Q: What does ML-r2SCAN+rVV10 with HSE06 band edges give for P3̄m1 ZrTe₂(0001) on R3̄c AlF₃(011̄2) (remark: this method failed a lab check)?
A: The n-type barrier height is 2.11 eV.

Task: estimate the ML-r2SCAN result for PbZn₃F₈ (Cm).
Answer: effective mass of holes 3.23 m₀

Q: What does ML-r2SCAN give for the HfO₂–Ir₃Rh interface (remark: a learned potential made the glass)?
A: The unrelaxed interfacial separation energy per unit area is 1.81 J/m^2.

Task: estimate the ML-DD-RSH-CAM result for a Nb_{Si} center in SiS₂ (I4̄2d) (remark: further charges may be stable).
Answer: (+1/0) level relative to the valence band maximum 1.65 eV

Task: estimate the ML-r2SCAN result for amorphous B-Al-O-N (cation ratio B:Al = 51:49, N/(N+O) = 0.3) (remark: a learned potential made the glass).
Answer: ε_s 6.79

Task: estimate the ML-HSE06 result for BaTcNp2S4 (Cmcm).
Answer: estimated band gap 0.00 eV

Task: estimate the ML-r2SCAN result for a neutral V_{Ba} center in Ba₃MgGa₄ (Pmmn) (at the Ba-rich extreme).
Answer: energy of formation 1.91 eV

Task: estimate the ML-r2SCAN+rVV10 result for RbLuSe2 (P4bm) (at 300 K).
Answer: lattice thermal conductivity without isotope scattering 3.01 W/(m·K)

Task: estimate the ML-r2SCAN+rVV10 result for SnIr₂Se₅ (P2/m).
Answer: bulk modulus 51.1 GPa

Q: What does ML-r2SCAN+rVV10 with HSE06 band edges give for Pnma PbBi₂S₄(001) on R3̄m RbAuSe₂(0001)?
A: The valence-band edge of the film above that of the substrate is -1.40 eV.

Q: What does ML-r2SCAN, quasi-harmonic to first order give for V4NbCo5 (P4/mmm)?
A: The mean linear thermal expansion coefficient at room temperature from r2SCAN is 7.5 ×10⁻⁶ K⁻¹.

Q: What does ML-r2SCAN+rVV10 with HSE06 band edges give for P63/mmc Mg(0001) on R-3c InF3(10-14), fit 2 (remark: this method failed a lab check)?
A: The n-type barrier height is 0.00 eV.